Surrogate-model predictions for known or invented materials (not first-principles results)

Calculations on the (011) facet of EuAl4 [#44] with ML-RPBE yield an energy of hydrogen adsorption with the revised Perdew–Burke–Ernzerhof (RPBE) functional of -0.32 eV. Calculations on the (010) facet of HfNiB4 [#55] with ML-r2SCAN yield a CO adsorption energy using the regularized-restored SCAN (r²SCAN) functional of -1.85 eV. Calculations on the (100) surface of YBiTe3 [Pbcm] with ML-RPBE yield an energy of oxygen adsorption with the revised Perdew–Burke–Ernzerhof (RPBE) functional of 0.88 eV. With ML-RPBE, we obtain for the (001) facet of Eu2Zn7Al3 [#10] an energy of sulfur adsorption with the revised Perdew–Burke–Ernzerhof (RPBE) functional of -1.95 eV. With ML-r2SCAN, we obtain for the (111) facet of Ta8InTe [#123] a DFT-r2SCAN adsorption energy of atomic fluorine of -2.44 eV. With ML-RPBE, we obtain for the (100) facet of Sr2VIr5B2 [#127] an energy of oxygen adsorption with the revised Perdew–Burke–Ernzerhof (RPBE) functional of -1.36 eV. With ML-RPBE, we obtain for the (110) facet of BaPdZn [#198] an energy of hydrogen adsorption with the revised Perdew–Burke–Ernzerhof (RPBE) functional of -0.22 eV. Calculations on the (100) facet of ZrPdGa2 [#63] with ML-RPBE yield a RPBE Ead(CO) of -1.24 eV. With ML-r2SCAN, we obtain for the (31-1) facet of V2Nb2N3 [#12] a CO adsorption energy using the regularized-restored SCAN (r²SCAN) functional of -1.85 eV. With ML-r2SCAN, we obtain for the (10-1) facet of Cr3Cu2Mo [#11] a DFT-r2SCAN adsorption energy of atomic hydrogen of -0.73 eV. Calculations on the (111) facet of fcc Cu with ML-RPBE yield an energy of hydrogen adsorption with the revised Perdew–Burke–Ernzerhof (RPBE) functional of -0.08 eV. With an ML model of the study of adsorption in HSE06+D4 (starting from r²SCAN's structures), we obtain for the (20-1) facet of Sr2CuWO6 [#12] a HSE06-D4 adsorption energy of OH of 0.98 eV.